Surrogate-model predictions

Cmcm Pd3S(110) on P63/mmc Ti2GaN(10-10) by estimated r²SCAN+rVV10 => work per unit area to separate the interface into two free surfaces 2.39 J/m2
WO2(100)/Sr(001) interface by estimated r²SCAN+rVV10 (remark: this method has passed no lab check, and failed one on pairs that react) => reversible work per unit area to separate the interface into two free surfaces 1.59 J/m2